yttrium oxide (Y$_2$O$_3$) in P-3m1, #164, vanadium atom occupying an Y lattice site by ML-r2SCAN with HSE06 band edges (remark: further charges may be stable) -> transition level above valence band (0/-1) 4.33 eV
zirconium tetrafluoride (ZrF$_4$) in P2$_1$/c, #14, Nb atom occupying a Zr lattice site (NbZr) by ML-r2SCAN with HSE06 band edges (remark: further charges may be stable) -> transition level above valence band (0/-1) 7.63 eV
CsPSe$_2$ in Pbca, #61, Se on the P site (SeP) by ML-r2SCAN+rVV10 with HSE06 band edges (remark: further charges may be stable) -> transition level above valence band (0/-1) 0.95 eV
strontium orthosilicate (Sr$_2$SiO$_4$) in P-3m1, #164, Li atom occupying a Sr lattice site (LiSr) by ML-r2SCAN with HSE06 band edges (remark: further charges may be stable) -> transition level above valence band (0/-1) 1.61 eV
molybdenum diselenide (MoSe$_2$) in P6$_3$/mmc, #194, Nb atom occupying a Mo lattice site (NbMo) by ML-r2SCAN+rVV10 with HSE06 band edges (remark: further charges may be stable) -> transition level above valence band (0/-1) 0.10 eV
AgAuSe in Cmcm, #63, N atom occupying a Se lattice site (NSe) by ML-DD-RSH-CAM (remark: further charges may be stable) -> transition level above valence band (0/-1) 0.51 eV
Sn$_2$OIF in P2$_1$/c, #14, missing Sn atom (VSn) by ML-HSE06 (remark: further charges may be stable) -> transition level above valence band (0/-1) 0.31 eV
NaBe$_4$Pd$_2$IBr$_{12}$ in Cm, #8, Li atom occupying a Be lattice site (LiBe) by ML-HSE06 (remark: further charges may be stable) -> transition level above valence band (0/-1) 0.63 eV